README: all listed values are machine-learned estimates of what the stated method would give and should not be cited as calculations or measurements. Some random noise has been added.

The value we adopt for the ML-HSE06 incremental interstitial binding energy of germanium containing an interstitial Fe atom attached to a vacancy whose nearest neighbours include two Al (remark: all defects neutral) is about 2.46 eV.
Q: What is the ML-HSE06 pairing energy (isolated neutral defects minus neutral pair, positive if bound) for germanium with H at an interstitial site sitting right next to a substitutional Ni atom? A: 1.9 eV.
ML-HSE06 predicts the pairing energy (isolated neutral defects minus neutral pair, positive if bound) for a complex of a single Pd interstitial and a substitutional Mn atom at nearest-neighbour separation in silicon to be about 1.7 eV.
Within ML-HSE06, the pair stabilization energy (energy saved by combining two neutral defects into a neutral complex) for a single Li interstitial next to a single Al interstitial in Si (Fd-3m) comes to 1.0 eV.
